ML-r2SCAN predicts that PdIr2Ru2Li (P4/mmm, no. 123) has a plasma energy of 6.09 eV. ML-r2SCAN predicts that Ca2YMgGa2Pt2 (Amm2) has a plasma energy of 3.73 eV. ML-r2SCAN gives Cu8SrAs4 (I4/m, no. 87) a plasma energy of 3.37 eV. ML-r2SCAN gives Pd6Au2Si (Amm2) a plasma energy of 4.73 eV. ML-r2SCAN gives GaCo2 (C2/m, no. 12) a plasma energy of 5.54 eV. ML-r2SCAN predicts that Au3Ir2In4Nd4 (C2/m, no. 12) has a plasma energy of 3.05 eV. ML-r2SCAN predicts that GaRu4Sc5 (Pmma, no. 51) has a plasma energy of 4.58 eV. ML-r2SCAN predicts that LuIn2MgS4 (P2/m, no. 10) has a plasma energy of 2.68 eV. ML-r2SCAN gives Rh8Pd8Co3Fe (I222, no. 23) a plasma energy of 4.32 eV. ML-r2SCAN+rVV10 gives SnCr6Te2Se3 (P-3m1, no. 164) a plasma energy of 2.28 eV. ML-r2SCAN predicts that CuNb4Mn2 (P-1, no. 2) has a plasma energy of 2.96 eV. ML-r2SCAN gives InRe3Y2 (R-3m, no. 166) a plasma energy of 3.69 eV. ML-r2SCAN gives Sn2WCo (Fm-3m) a plasma energy of 4.22 eV. ML-r2SCAN predicts that SnIrNiLaP (P4/nmm, no. 129) has a plasma energy of 3.63 eV. ML-r2SCAN predicts that Ba8Fe13Cu4Si4Ag (Pmm2, no. 25) has a plasma energy of 1.61 eV. ML-r2SCAN predicts that Cr6Ti5P (Immm, no. 71) has a plasma energy of 3.10 eV.